1. TiVNi2 (P4/mmm, No. 123): ML-DFT (r2SCAN) B 180 GPa